MgAl2CdSb2Te2 (P-1)
functional: ML-r2SCAN+rVV10
estimated band gap: 1.74 eV

La₂PdAl intermetallic (P4/mmm, No. 123)
functional: ML-DFT-r2SCAN
estimated band gap: 0.00 eV

aluminum sulfide Al₅S₈ (F4̄3m, No. 216)
functional: ML-r2SCAN+rVV10
estimated band gap: 0.00 eV

ordered K₀.₇₅Li₀.₂₅Ge (Pnma, No. 62)
functional: ML-DFT-r2SCAN
estimated band gap: 1.50 eV

Ag₂AuZn₂ intermetallic (P1̄, No. 2)
functional: ML-DFT-r2SCAN
estimated band gap: 0.00 eV

BaTeO₆ (C2, No. 5)
functional: ML-r2SCAN+rVV10
estimated band gap: 2.51 eV

calcium rhodium antimonide Ca₂Rh₂Sb (C2/c, No. 15)
functional: ML-DFT-r2SCAN
estimated band gap: 0.00 eV

cadmium potassium bismuth arsenide Cd₄KBiAs₄ (P31m, No. 157)
functional: ML-DFT-r2SCAN
estimated band gap: 0.14 eV

Sc2Ag5Zn5 (P3m1)
functional: ML-DFT-r2SCAN
estimated band gap: 0.00 eV

Nb₂Au₅In₃ intermetallic (Ibam, No. 72)
functional: ML-DFT-r2SCAN
estimated band gap: 0.00 eV

TiHfRh (P4/nmm)
functional: ML-revTPSS
estimated band gap: 0.00 eV

yttrium iridium boride Y₄IrB₅ (P2₁/m, No. 11)
functional: ML-DFT-r2SCAN
estimated band gap: 0.00 eV